Neural-network predictions for known or invented materials:

Ge/GaAs0.6875Sb0.3125 on GaAs0.6875Sb0.3125(001) by ML-HSE06 with spin–orbit coupling => estimated energy gap of Ge 0.44 eV
SiGe (Ge content 15.625%)/GaAsP (P content 43.75%) heterojunction, strained to GaAs0.625Sb0.375 (001) by ML-HSE06 with spin–orbit coupling => estimated energy gap of Si0.84375Ge0.15625 0.43 eV
AlGaSb (Al content 68.75%)/In0.625Al0.375As0.875Sb0.125 heterojunction, strained to GaSb (001) by ML-HSE06 with spin–orbit coupling => estimated energy gap of Al0.6875Ga0.3125Sb 1.3 eV
InGaAs (In content 25%)/SiGe (Ge content 53.125%) heterojunction, strained to GaAs (110) by ML-HSE06 with spin–orbit coupling => estimated energy gap of In0.25Ga0.75As 1.0 eV
ZnCdSe (Zn content 37.5%)/ZnSTe (Te content 62.5%) heterojunction, strained to In0.125Ga0.875As (110) by ML-HSE06 with spin–orbit coupling => estimated energy gap of Zn0.375Cd0.625Se 1.6 eV
SiGe (Ge content 46.875%)/GaAs heterojunction, strained to GaAs (001) by ML-HSE06 with spin–orbit coupling => estimated energy gap of Si0.53125Ge0.46875 0.9 eV
Al0.375Ga0.625As0.3125P0.375Sb0.3125/AlAsP (P content 75%) heterojunction, strained to Si (110) by ML-HSE06 with spin–orbit coupling => estimated energy gap of Al0.375Ga0.625As0.3125P0.375Sb0.3125 0.6 eV
CdMgS (Cd content 18.75%)/GaAs heterojunction, strained to GaAs (110) by ML-HSE06 with spin–orbit coupling => estimated energy gap of Cd0.1875Mg0.8125S 4.0 eV
AlAsP (P content 25%)/In0.1875Al0.5625Ga0.25Sb heterojunction, strained to In0.4375Ga0.5625P (001) by ML-HSE06 with spin–orbit coupling => estimated energy gap of AlAs0.75P0.25 2.0 eV
GaAs0.25Sb0.75/AlAs0.0625Sb0.9375 on In0.25Al0.75As(001) by ML-HSE06 with spin–orbit coupling => estimated energy gap of GaAs0.25Sb0.75 0.7 eV
In0.75Al0.25As/Si0.375Ge0.625 on GaAs(001) by ML-HSE06 with spin–orbit coupling => estimated energy gap of In0.75Al0.25As 0.9 eV
ZnTe/ZnTe heterojunction, strained to InP (001) by ML-HSE06 with spin–orbit coupling => estimated energy gap of the first layer 2.0 eV